# ML estimates for known or invented materials

C9H10N4O4 [P-1] by ML-r2SCAN+rVV10 -> hole effective mass mp* 8 m_0
LuPb gate electrode on ZrO2 by ML-r²SCAN (remark: a learned potential made the glass) -> unrelaxed Wad 2.8 J m-2
As1 K1 O8 P2 [P-3, #147], neutral oxygen monovacancy, O-rich limit by ML-r²SCAN -> defect formation energy 3.0 eV
amorphous hafnium silicon zirconium oxide (Hf0.37Si0.34Zr0.29O2) by ML-r²SCAN (remark: a learned potential made the glass) -> total dielectric constant (electronic + ionic) 13
C4 Ti2 Zr3 [P-3m1, #164], (10-13)-oriented surface by ML-RPBE -> adsorption energy of atomic hydrogen at the GGA-RPBE level -1.2 eV
cuprous aluminum tetrabromide (CuAlBr4) [Pna2_1, #33] by ML-r2SCAN+rVV10 -> CBM effective mass 0.4 m_0
In0.25Al0.75As0.3125P0.6875/GaAs on GaP0.8125Sb0.1875(001) by ML-HSE06 with spin–orbit coupling (remark: this method failed a lab check) -> band offset VBM(In0.25Al0.75As0.3125P0.6875) − VBM(GaAs) -0.7 eV
Ca1 Hg2 Pd9 [Fmmm, #69] by ML-r²SCAN -> shear modulus G 36 GPa